Estimates, from a fitted model

For each compound: ML-estimated direct gap [eV]; ML-estimated bulk modulus [GPa]; ML-estimated linear thermal expansion coefficient [10⁻⁶ K⁻¹]
Ca2ZnSeO5, 5.40 74 16.1
LiMg3Ti3Ge2N9, 3.35 139 6.9
Cd₃Te₂Br₂ (space group I2₁3), 2.70 24.0 23.8
vanadium cobalt sulfide (VCoS₄), 0.97 60 13.0
mercury dysprosium gold sulfide (HgDyAuS₃), 2.40 49.1 11.2
tungsten rhenium selenide (W₀.₉₉₅Re₀.₀₀₅Se₂), 1.63 51 8.0
barium dysprosium copper oxide (BaDyCuO₃), 3.49 94 7.5
titanium zirconium nickel sulfide (Ti₁.₂Zr₁.₈NiS₆) (space group R3̄), 0.41 68 13.3
cesium rhodium carbide (Cs₂RhC₂), 2.07 29.6 20.5
AgTl2I7, 1.07 14.5 33.8
cesium iron telluride (CsFe₂Te₄), 0.48 18.7 22.7
cesium lutetium oxide (CsLuO₂), 4.45 90 12.6
barium rhodium tantalum oxide (Ba₄RhTaO₈), 2.39 108 11.7
Al0.51B0.51In1.96Ga1.02P4, 2.07 83 5.7
NdBN₂, 3.25 146 9.9
Li₂Nb₄Se₄O₁₉, 3.54 50 15.0